Estimated by a model fitted to DFT

When a film of β-W (111) on rhombohedral GeTe (11-20) is calculated with estimated r²SCAN+rVV10 (remark: this method failed a lab check: work of separation), the ideal work of separation is 3.1 J/m².

When a film of Cu2SnTe3 (101) on RbSmSe2 (0001) is calculated with estimated r²SCAN+rVV10 (remark: this method failed a lab check: work of separation), the ideal work of separation is 0.3 J/m².

When a film of Ti3Se4 (10-10) on Cu6Sn5 (100) is calculated with estimated r²SCAN+rVV10, the ideal work of separation is 1.3 J/m².

When a film of Zr2Si (101) on Ni (110) is calculated with estimated r²SCAN+rVV10, the ideal work of separation is 4.4 J/m².

When a film of TbMg (111) on SrCaSn (100) is calculated with estimated r²SCAN+rVV10 (remark: this method failed a lab check: work of separation), the ideal work of separation is 1.3 J/m².

When a film of TaAs (001) on Zr3GeO8 (101) is calculated with estimated r²SCAN+rVV10 (remark: this method failed a lab check: work of separation), the ideal work of separation is 0.4 J/m².

When a film of SiB3 (010) on BaF2 (110) is calculated with estimated r²SCAN+rVV10, the ideal work of separation is 1 J/m².

We ran estimated r²SCAN+rVV10 on a film of Cr2AlC (0001) on hexagonal CdSe (0001)A (remark: this method failed a lab check: work of separation) and found that its ideal work of separation is 2.4 J/m².

We ran estimated r²SCAN+rVV10 on a film of Re (0001) on AlInAs2 (100) [zincblende (110)] (remark: this method failed a lab check: work of separation) and found that its ideal work of separation is 2.5 J/m².

When a film of BaAg5 (11-21) on MgGeN2 (010) is calculated with estimated r²SCAN+rVV10 (remark: this method failed a lab check: work of separation), the ideal work of separation is 1.3 J/m².

When a film of CaZrO3 (010) on CeO2 (110) is calculated with estimated r²SCAN+rVV10, the ideal work of separation is 1.6 J/m².

We ran estimated r²SCAN+rVV10 on a film of Sn (110) on TaGe2 (10-11) and found that its ideal work of separation is 1.8 J/m².